crystal; space group; system; functional; remark; result
monolayer PtTe2 on Cd(10-10); -; -; ML-r2SCAN+rVV10; -; unrelaxed work of separation 0.52 J/m²
ordered Zn0.25Cd0.75S; P-43m; point defect H(i); ML-DD-RSH-CAM; further charges may be stable; transition level above valence band (+1/0) 2.78 eV
1L MoS2/ZrTe2; -; -; ML-r2SCAN+rVV10; -; unrelaxed work of separation 0.26 J/m²
Ag2CdGeO4; P-1; -; an ML model of an optimally tuned hybrid with spin-orbit coupling; -; predicted band gap 1.99 eV
monolayer HfS2 on V(110); -; -; ML-r2SCAN+rVV10; -; unrelaxed work of separation 2.86 J/m²
KTlCdF4; R-3; (10-10) facet, from the bulk band edges; ML-HSE06; -; ionization potential 6.53 eV
InPO4 (indium orthophosphate); Cmcm; point defect Cl(O); ML-DD-RSH-CAM; further charges may be stable; transition level above valence band (+1/0) 5.68 eV
monoclinic HfZrO4 (001) [ferroelectric hafnia (100)] on a Ge (111) substrate, lattice match 3; -; -; ML-r2SCAN+rVV10; this method failed a lab check; work of separation 1.01 J/m²